monoclinic Zn2GeSiN4(0 0 1) surface in Pc, #7 by ML-r2SCAN -> surface energy σ 2.05 J m-2